# Learned estimates of DFT results for known or invented materials (not simulated directly)

According to ML-r2SCAN+rVV10 with HSE06 band edges, the ScTaO4(010) (P2/c)/La3TaO7(100) (Cmcm) heterojunction has a valence offset (film less substrate) of -1.5 eV.
At the ML-r2SCAN+rVV10 with HSE06 band edges level, Pm-3m CsAu(110) on F-43m GaP(110) shows a valence offset (film less substrate) of 0.0 eV.
At the ML-r2SCAN+rVV10 with HSE06 band edges level, the HfO2(010) (Pbca)/AgCoO2(0001) (P63/mmc) heterojunction shows a valence offset (film less substrate) of -3.6 eV.
At the ML-r2SCAN+rVV10 with HSE06 band edges level, the K2HgO2(001) (I4/mmm)/PbCl2(001) (Pnma) heterojunction shows a valence offset (film less substrate) of 1.3 eV.
At the ML-r2SCAN+rVV10 with HSE06 band edges level, the AlInN2(010) (Pmc21) [wurtzite (10-10)]/Ca3WO6(010) (P21/c) heterojunction shows a valence offset (film less substrate) of 2.0 eV.
According to ML-r2SCAN+rVV10 with HSE06 band edges, the LaAlO3(11-20) (R-3c)/BiVO4(110) (C2/c) heterojunction has a valence offset (film less substrate) of 0.0 eV.
At the ML-r2SCAN+rVV10 with HSE06 band edges level, the ScF3(110) (Pm-3m)/HfO2(100) (P42/nmc) heterojunction shows a valence offset (film less substrate) of -2.7 eV.
At the ML-r2SCAN+rVV10 with HSE06 band edges level, the Cu2GeS3(010) (Cc)/CaCN2(01-12) (R-3m) heterojunction shows a valence offset (film less substrate) of 1.7 eV.
At the ML-r2SCAN+rVV10 with HSE06 band edges level, the BaTe(100) (Fm-3m)/Sb2Se3(100) (Pnma) heterojunction shows a valence offset (film less substrate) of 0.6 eV.
According to ML-r2SCAN+rVV10 with HSE06 band edges, the ZnGeO3(0001) (R-3)/TiO2(110) (P42/mnm) heterojunction has a valence offset (film less substrate) of 0.9 eV.
At the ML-r2SCAN+rVV10 with HSE06 band edges level, the Nd2S3(101) (Pnma)/InGaN2(100) (Pmc21) [wurtzite (11-20)] heterojunction (remark: 4f levels left out) shows a valence offset (film less substrate) of 0.2 eV.
At the ML-r2SCAN+rVV10 with HSE06 band edges level, the Mg2Si(111) (Fm-3m)/MgTe(110) (F-43m) heterojunction, lattice match 2 shows a valence offset (film less substrate) of 1.6 eV.
According to ML-r2SCAN+rVV10 with HSE06 band edges, Fd-3m ZnAl2S4(110) on I4/mmm Ba4Sb2O(001) has a valence offset (film less substrate) of -2.8 eV.
According to ML-r2SCAN+rVV10 with HSE06 band edges, C2/m MgV2O6(10-1) on Pnma MgB4(100) has a valence offset (film less substrate) of -4.1 eV.
At the ML-r2SCAN+rVV10 with HSE06 band edges level, the BaCu2Se2(101) (Pnma)/Ge4As2Te7(0001) (R-3m) heterojunction shows a valence offset (film less substrate) of -0.3 eV.
According to ML-r2SCAN+rVV10 with HSE06 band edges, the KI(110) (Fm-3m)/BaS3(001) (P-421m) heterojunction has a valence offset (film less substrate) of 0.0 eV.
According to ML-r2SCAN+rVV10 with HSE06 band edges, the TaRuSb(110) (F-43m)/PbSe(110) (Fm-3m) heterojunction has a valence offset (film less substrate) of 0.3 eV.
According to ML-r2SCAN+rVV10 with HSE06 band edges, the CaSc2O4(100) (Pnma)/SrMg2Sb2(0001) (P-3m1) heterojunction has a valence offset (film less substrate) of -3.2 eV.
According to ML-r2SCAN+rVV10 with HSE06 band edges, the BaI2(100) (Pnma)/WSe2(0001) (P63/mmc) heterojunction has a valence offset (film less substrate) of -1.7 eV.
According to ML-r2SCAN+rVV10 with HSE06 band edges, the Bi2O2Se(103) (I4/mmm)/MgAl2Se4(0001) (R-3m) heterojunction has a valence offset (film less substrate) of 0.0 eV.
At the ML-r2SCAN+rVV10 with HSE06 band edges level, the Sc2S3(001) (Fddd)/Ca3GeO(110) (Imma) heterojunction shows a valence offset (film less substrate) of -2.0 eV.
At the ML-r2SCAN+rVV10 with HSE06 band edges level, the SrWO4(112) (I41/a)/CaF2(110) (Fm-3m) heterojunction shows a valence offset (film less substrate) of 1.9 eV.
According to ML-r2SCAN+rVV10 with HSE06 band edges, the GeS(100) (Pnma)/InN(0001)A (P63mc) heterojunction has a valence offset (film less substrate) of 0.9 eV.
At the ML-r2SCAN+rVV10 with HSE06 band edges level, the ErNiSb(110) (F-43m)/MoS2(0001) (P63/mmc) heterojunction (remark: 4f levels left out) shows a valence offset (film less substrate) of 0.9 eV.
According to ML-r2SCAN+rVV10 with HSE06 band edges, Pnma SrSnO3(010) on P63/mmc WS2(0001) has a valence offset (film less substrate) of -1.2 eV.
At the ML-r2SCAN+rVV10 with HSE06 band edges level, the Si(100) (Fd-3m)/Ca3PN(110) (Pm-3m) heterojunction shows a valence offset (film less substrate) of 0.1 eV.
At the ML-r2SCAN+rVV10 with HSE06 band edges level, F-43m BeS(110) on I-42d CuGaS2(101) shows a valence offset (film less substrate) of -1.4 eV.
At the ML-r2SCAN+rVV10 with HSE06 band edges level, the TiO2(101) (I41/amd)/NiPS3(001) (C2/m) heterojunction shows a valence offset (film less substrate) of -1.6 eV.
At the ML-r2SCAN+rVV10 with HSE06 band edges level, the HgCdTe2(001) (P-4m2) [zincblende (100)]/BeTe(110) (F-43m) heterojunction shows a valence offset (film less substrate) of 0.5 eV.
According to ML-r2SCAN+rVV10 with HSE06 band edges, the KLaO2(0001) (R-3m)/AlN(10-10) (P63mc) heterojunction has a valence offset (film less substrate) of 3.7 eV.
At the ML-r2SCAN+rVV10 with HSE06 band edges level, the C(100) (Fd-3m)/MgRh2O4(110) (Fd-3m) heterojunction shows a valence offset (film less substrate) of 0.2 eV.
According to ML-r2SCAN+rVV10 with HSE06 band edges, the RuSb2(010) (Pnnm)/LaOS(201) (Cmce) heterojunction has a valence offset (film less substrate) of 0.3 eV.